Estimates for ideal, clean interfaces

According to ML-predicted r²SCAN+rVV10, a Ni2B(101) (I4/mcm)/YGe(001) (Cmcm) stack has a work of separation (WoS) of 3 J/m².
At the ML-predicted r²SCAN+rVV10 level, a WC(11-20) (P-6m2)/K2SiF6(110) (Fm-3m) stack (remark: this method failed a lab check: work of separation) shows a work of separation (WoS) of 0.6 J/m².
According to ML-predicted r²SCAN+rVV10, a Mg(0001) (P63/mmc)/NiSb(10-11) (P63/mmc) stack has a work of separation (WoS) of 2 J/m².
At the ML-predicted r²SCAN+rVV10 level, I4/mcm CuAl2(110) on Pnma PbBr2(001) (remark: this method failed a lab check: work of separation) shows a work of separation (WoS) of 0.7 J/m².
According to ML-predicted r²SCAN+rVV10, Pm-3m BaNbO3(111) on P41212 TeO2(101) (remark: this method failed a lab check: work of separation) has a work of separation (WoS) of 3.1 J/m².
According to ML-predicted r²SCAN+rVV10, a TaAs2(20-1) (C2/m)/Mo3Al2C(100) (P4132) stack has a work of separation (WoS) of 2.9 J/m².
At the ML-predicted r²SCAN+rVV10 level, a Zn(0001) (P63/mmc)/CuBr(110) (F-43m) stack (remark: this method failed a lab check: work of separation) shows a work of separation (WoS) of 0.6 J/m².
At the ML-predicted r²SCAN+rVV10 level, an AuZn(100) (Pm-3m)/PrPt2(110) (Fd-3m) stack shows a work of separation (WoS) of 2.9 J/m².
According to ML-predicted r²SCAN+rVV10, a PbTiO3(100) (P4mm)/TlErS2(0001) (R-3m) stack has a work of separation (WoS) of 0.3 J/m².
According to ML-predicted r²SCAN+rVV10, a FeAl6(111) (Cmcm)/YSi2(11-20) (P6/mmm) stack has a work of separation (WoS) of 1.7 J/m².
At the ML-predicted r²SCAN+rVV10 level, a PtAl(111) (P213)/Sr2NBr(0001) (R-3m) stack (remark: this method failed a lab check: work of separation) shows a work of separation (WoS) of 0.4 J/m².
According to ML-predicted r²SCAN+rVV10, a Ti2O3(01-12) (R-3c)/WC(10-10) (P-6m2) stack has a work of separation (WoS) of 3 J/m².
At the ML-predicted r²SCAN+rVV10 level, I4/mmm TiGa3(001) on Fm-3m LaSe(100) shows a work of separation (WoS) of 1.5 J/m².
According to ML-predicted r²SCAN+rVV10, C2/m In2Ge2O7(010) on Fm-3m SrO(100) has a work of separation (WoS) of 1.3 J/m².
According to ML-predicted r²SCAN+rVV10, Fm-3m KF(100) on Pnma LaFeO3(100) has a work of separation (WoS) of 0.5 J/m².
At the ML-predicted r²SCAN+rVV10 level, a Cs2TeBr6(111) (Fm-3m)/BaMg2P2(0001) (P-3m1) stack shows a work of separation (WoS) of 0.4 J/m².
At the ML-predicted r²SCAN+rVV10 level, a K2Se3(110) (Cmc21)/LaVO4(001) (P21/c) stack shows a work of separation (WoS) of 0.6 J/m².
According to ML-predicted r²SCAN+rVV10, a ScB12(110) (Fm-3m)/RbLuO2(10-14) (R-3m) stack (remark: this method failed a lab check: work of separation) has a work of separation (WoS) of 1.5 J/m².
At the ML-predicted r²SCAN+rVV10 level, a PdGe(111) (Pnma)/Ti3B4(001) (Immm) stack shows a work of separation (WoS) of 3.3 J/m².
According to ML-predicted r²SCAN+rVV10, Ca(111) deposited on ZnGa2O4(001) (remark: this method failed a lab check: a work of adhesion's change between two substrates) has an interfacial cleavage energy of 1.9 J/m².
At the ML-predicted r²SCAN+rVV10 level, a LiO(11-20) (P63/mmc)/PtO2(010) (Pnnm) stack shows a work of separation (WoS) of 1.9 J/m².
At the ML-predicted r²SCAN+rVV10 level, a ZrB2(11-20) (P6/mmm)/SrAl4O7(110) (C2/c) stack (remark: this method failed a lab check: work of separation) shows a work of separation (WoS) of 2.6 J/m².
According to ML-predicted r²SCAN+rVV10, a PbTiO3(100) (P4mm)/Cu3TaSe4(100) (P-43m) stack has a work of separation (WoS) of 1 J/m².
According to ML-predicted r²SCAN+rVV10, Au(001) deposited on Li3PO4(010) (remark: this method failed a lab check: a work of adhesion's change between two substrates) has an interfacial cleavage energy of 0.6 J/m².
At the ML-predicted r²SCAN+rVV10 level, Cmcm ScGe(111) on P63/mmc Sm(0001) shows a work of separation (WoS) of 2.2 J/m².
At the ML-predicted r²SCAN+rVV10 level, a Ba3SnO(110) (Pm-3m)/NbGa3(112) (I4/mmm) stack shows a work of separation (WoS) of 1.1 J/m².
According to ML-predicted r²SCAN+rVV10, a PdTe(10-11) (P63/mmc)/AgBr(111) (Fm-3m) stack (remark: this method failed a lab check: work of separation) has a work of separation (WoS) of 0.8 J/m².
According to ML-predicted r²SCAN+rVV10, a TaRu(110) (P4/mmm)/IrGe(011) (Pnma) stack has a work of separation (WoS) of 4.2 J/m².
According to ML-predicted r²SCAN+rVV10, Cmc21 Si2N2O(100) on Fm-3m K2SiF6(111) has a work of separation (WoS) of 0.3 J/m².
At the ML-predicted r²SCAN+rVV10 level, a BaBiO3(10-1) (C2/m)/InGaAs2(001) (P-4m2) [zincblende (100)] stack shows a work of separation (WoS) of 1.3 J/m².
At the ML-predicted r²SCAN+rVV10 level, Li(110) on PbWO4(101) (scheelite structure) (remark: this method failed a lab check: a work of adhesion's change between two substrates) shows an interfacial cleavage energy of 1.3 J/m².
According to ML-predicted r²SCAN+rVV10, R-3m RbSmSe2(10-14) on F-43m GaSb(110) has a work of separation (WoS) of 0.4 J/m².